Compound, Method, Remark, Work of separation [J/m²]
"La2SiO5 (100)/Ge (110), lattice match 2", ML-r2SCAN+rVV10, this method failed a lab check, 0.87